Source of all values: a machine-learned model estimating the named method's output, not calculations or measurements. Some random noise has been added.

When a defect pair in Ge (Fd-3m) with La on the Ge sublattice next to the O_i defect is treated with ML-HSE06, the neutral-state binding energy is about 1.6 eV.
Based on ML-HSE06, the trap binding energy (last interstitial only, all species neutral, positive if trapped) for a single W interstitial held at the C3V complex in silicon is estimated at 3.2 eV.
Within ML-HSE06, the neutral binding energy (referenced to the two isolated neutral defects, positive if pairing is favoured) for a defect pair in SiGe, ordered as zinc blende (the real alloy is random) with interstitial Pd next to interstitial Hf comes to about 1.1 eV.
Evaluating the neutral-state binding energy for interstitial Zn in the first coordination shell of B at an interstitial site in Ge (Fd-3m) with ML-HSE06 gives 2.1 eV.
Applied to a defect pair in germanium with the Pt_Ge substitutional defect next to Zr at an interstitial site, ML-HSE06 gives the pairing energy (isolated neutral defects minus neutral pair, positive if bound) as 2.11 eV.
Turning to a complex of Li at an interstitial site and substitutional In on the Ge site at nearest-neighbour separation in SiGe (F-43m) (remark: all defects neutral), the ML-HSE06 defect-defect binding energy amounts to 1.64 eV.
With exchange and correlation described by ML-HSE06, the association energy (energy released on pairing, with all species neutral) for the 1NN complex of an extra Co atom between lattice sites with one Ru atom in place of a host Ge atom in Ge (Fd-3m) is 1.1 eV.
For interstitial Li and Fe substituting for Ge side by side in Ge, the pair dissociation energy (energy needed to split the neutral pair into isolated neutral defects) at the ML-HSE06 level of theory is 1.3 eV.
The ML-HSE06 result for the pairing energy (isolated neutral defects minus neutral pair, positive if bound) of silicon with vanadium occupying one Si site sitting right next to a single Zn atom replacing Si is 1.7 eV.
The predicted pair binding energy (neutral charge states, negative if unbound) for one N atom in an interstitial position in the first coordination shell of Cr at an interstitial site in germanium, using ML-HSE06, is 2.3 eV.
ML-HSE06 predicts the neutral-pair binding energy for the 1NN complex of the Ni_Si substitutional defect with a substitutional P atom in silicon to be about 1.5 eV.
If you need the total binding energy for a complex of one vacancy and two P and one Sn on adjoining lattice sites in Ge (Fd-3m) (remark: all defects neutral), ML-HSE06 gives about 3.5 eV.
